Surrogate-model predictions for real and hypothetical materials (not first-principles results):

Be3SSe2 (space group Cmc2_1, orthorhombic) was studied in ML-r²SCAN, where its r2SCAN electronic dielectric constant equals 5.39. Within ML-r²SCAN, a neutral vacancy on the oxygen sublattice in Cs3SbO4 (space group Cm, monoclinic) (oxygen-rich environment) is found to have an energy of formation of 2.24 eV. Within ML-r²SCAN, amorphous silicon magnesium scandium oxynitride (Mg/(Si+Mg+Sc) = 0.37, Sc/(Si+Mg+Sc) = 0.11, N/(N+O) = 0.23) (remark: a learned potential made the glass) is found to have a formation energy per atom of -2.54 eV per atom. Within ML-r²SCAN, a (111)-oriented surface of Na3Ca2BiO6 (space group Fddd, orthorhombic) is found to have a specific surface energy of 0.90 J m-2. SrMgIn (space group P-62m) was studied in ML-r²SCAN, where its electrical resistivity at 300 K equals 41.9 uOhm cm. KB3H8 (space group Cmcm) was studied in ML-HSE06, where its high-frequency dielectric constant equals 2.42. Within ML-r²SCAN, a (001)-oriented surface of YTi4N5 (space group C2/m, monoclinic) is found to have a work function of 2.90 eV. Within ML-r²SCAN, a (001)-oriented surface of copper cadmium germanium selenide (space group I-42m, tetragonal) is found to have an ionization potential of 4.98 eV.